* glassy Ge57Te43 (at.%): ML-r²SCAN+D3 (remark: a learned potential made the glass) formation energy per atom 0.1 eV/atom
* glassy (Al2O3)0.724(SiO2)0.276: ML-r²SCAN (remark: a learned potential made the glass) formation energy per atom -3.1 eV/atom
* glassy (SiO2)0.936(Al2O3)0.037(Sc2O3)0.027: ML-r²SCAN (remark: a learned potential made the glass) formation energy per atom -3.0 eV/atom
* glassy Ge9As57Se31S3 (at.%): ML-r²SCAN+D3 (remark: a learned potential made the glass) formation energy per atom 0.0 eV/atom
* amorphous Y52Si21Ta14Al13 oxide: ML-r²SCAN (remark: a learned potential made the glass) formation energy per atom -3.4 eV/atom
* glassy Ga30Si4Se16S50 (at.%): ML-r²SCAN+D3 (remark: a learned potential made the glass) formation energy per atom -0.6 eV/atom
* glassy As8Se80S12 (at.%): ML-r²SCAN+D3 (remark: a learned potential made the glass) formation energy per atom 0.1 eV/atom
* amorphous La64Si25Al11 oxide: ML-r²SCAN (remark: a learned potential made the glass) formation energy per atom -3.5 eV/atom
* amorphous Al80As14Ti6 oxide: ML-r²SCAN (remark: a learned potential made the glass) formation energy per atom -3.0 eV/atom
* glassy Si0.49La0.27Mg0.24O0.86N0.51: ML-r²SCAN (remark: a learned potential made the glass) formation energy per atom -2.4 eV/atom
* amorphous N49Ni32Ti19 oxide: ML-r²SCAN (remark: a learned potential made the glass) formation energy per atom -2.0 eV/atom
* amorphous Si75La18Ti7 oxide: ML-r²SCAN (remark: a learned potential made the glass) formation energy per atom -3.1 eV/atom
* glassy Si22Se78 (at.%): ML-r²SCAN+D3 (remark: a learned potential made the glass) formation energy per atom -0.2 eV/atom
* glassy Ga10Si54Se6S30 (at.%): ML-r²SCAN+D3 (remark: a learned potential made the glass) formation energy per atom -0.3 eV/atom
* glassy Ge7As25Sb30Te16Se22 (at.%): ML-r²SCAN+D3 (remark: a learned potential made the glass) formation energy per atom 0.0 eV/atom
* glassy Si0.54La0.46O1.29N0.32: ML-r²SCAN (remark: a learned potential made the glass) formation energy per atom -2.9 eV/atom
* glassy Ga14Si7Sb8Te11Se60 (at.%): ML-r²SCAN+D3 (remark: a learned potential made the glass) formation energy per atom -0.3 eV/atom
* amorphous Sn30Ga10Se60: ML-r²SCAN+D3 (remark: a learned potential made the glass) formation energy per atom -0.3 eV/atom
* glassy Ge27As6Se67 (at.%): ML-r²SCAN+D3 (remark: a learned potential made the glass) formation energy per atom -0.1 eV/atom
* amorphous Sb57Ho26Ta17 oxynitride with 29% N: ML-r²SCAN (remark: a learned potential made the glass) formation energy per atom -1.9 eV/atom
* glassy Si0.63Y0.37O1.17N0.43: ML-r²SCAN (remark: a learned potential made the glass) formation energy per atom -2.7 eV/atom
* SrSiAlTiON glass (18.8 at.% Sr, 10.9 at.% Si, 10 at.% Al, 3.9 at.% Ti, 42.3 at.% O and 14.1 at.% N): ML-r²SCAN (remark: a learned potential made the glass) formation energy per atom -2.7 eV/atom
* glassy As37Te11S52 (at.%): ML-r²SCAN+D3 (remark: a learned potential made the glass) formation energy per atom 0.0 eV/atom
* strontium silicon lanthanum oxide glass (Si/(Sr+Si+La) = 0.28, La/(Sr+Si+La) = 0.2): ML-r²SCAN (remark: a learned potential made the glass) formation energy per atom -3.3 eV/atom
* glassy S90Al10: ML-r²SCAN+D3 (remark: a learned potential made the glass) formation energy per atom -0.2 eV/atom
* glassy Ga14Sb34Se16S36 (at.%): ML-r²SCAN+D3 (remark: a learned potential made the glass) formation energy per atom -0.3 eV/atom
* amorphous Si49Sc42Ti9 oxynitride with 31% N: ML-r²SCAN (remark: a learned potential made the glass) formation energy per atom -2.6 eV/atom
* glassy Ga7As11Se82 (at.%): ML-r²SCAN+D3 (remark: a learned potential made the glass) formation energy per atom 0.0 eV/atom
* glassy Ge8Si22Te70 (at.%): ML-r²SCAN+D3 (remark: a learned potential made the glass) formation energy per atom 0.0 eV/atom
* glassy Si26As15S59 (at.%): ML-r²SCAN+D3 (remark: a learned potential made the glass) formation energy per atom -0.5 eV/atom
* glassy Ge26As31Te32Se11 (at.%): ML-r²SCAN+D3 (remark: a learned potential made the glass) formation energy per atom 0.1 eV/atom
* amorphous S66Ti34 oxynitride with 30% N: ML-r²SCAN (remark: a learned potential made the glass) formation energy per atom -1.8 eV/atom